// RbScTe2: ML-estimated thermal conductivity is 5.4 W/(m K)

For the model, Al3S4 gets an ML-estimated heat conductivity of 3.16 W/m·K.

tin sesquiselenide; ML-estimated thermal conductivity λ; 2.17 W m⁻¹ K⁻¹

Update: Zn9CoW3N13 ML-estimated thermal conductivity is 2.01 W/mK.

Short answer: ML-estimated thermal conductivity k of Al2Eu5Sb6 is 1.67 W/(m K).

yeah Cu12Bi4Si13 has an ML-estimated thermal conductivity of 13.2 W/(m K)

Students should remember that Cd2GeS4 has an ML-estimated thermal conductivity of 2.54 W/(m K).

For comparison, CsGeSbS4 has an ML-estimated thermal conductivity of 0.0063 W/(cm K).

# room-temperature ML-estimated thermal conductivity for Dy3VO7
value = '0.63 W/(m K)'

Nd0.02Yb0.98VO4 displays an ML-estimated total thermal conductivity of 6.6 W/(m K).

Typical value at room temperature, ML-estimated room-temperature thermal conductivity of ordered Li0.5Cs0.5AlSe2: 1.16 W m⁻¹ K⁻¹

Typical value at room temperature, ML-estimated total thermal conductivity of Cs12Al3As7: 0.168 W/(m K)